# Predictions of a model fitted to DFT for materials that may not exist

When the (201) surface plane of Zr3Sn4Sb2 [#5] is calculated with ML-DFT-r2SCAN, the E_vac − EF is 4.18 eV.

When amorphous Ga13Sb87 is calculated with an ML model of a learned potential, the mass density is 5.67 g/cm^3.

When amorphous Ge49B25Zn24Ti2 oxide is calculated with ML-r²SCAN+rVV10 (remark: a learned potential made the glass), the mass density is 3.91 g/cm^3.

When Y6MgTe8 [Fm-3m] is calculated with ML-r²SCAN+rVV10, the enthalpy of formation is -1.56 eV atom⁻¹.